Properties predicted by machine learning.

| crystal | space group | functional | estimated E<sub>gap</sub> [eV] |
|---|---|---|---|
| NaGd(BH<sub>4</sub>)<sub>4</sub> | Cmcm | ML-HSE | 6.74 |
| Zn<sub>2</sub>GaSnSiAs<sub>5</sub> | C222<sub>1</sub> | ML-DD-r2SCANH with spin-orbit coupling | 1.24 |
| Y<sub>5</sub>AlSe<sub>4</sub> | I4/m | ML-HSE | 0.00 |
| Cs<sub>5</sub>Sr<sub>4</sub>Br<sub>3</sub>Cl<sub>10</sub> | P-6c2 | ML-HSE | 5.96 |